Estimates from a network trained on simulations for materials that may not exist (not first-principles results):

ML-DFT (r2SCAN) run on InAl2As3 (#44) finished: energy of formation = -0.53 eV/atom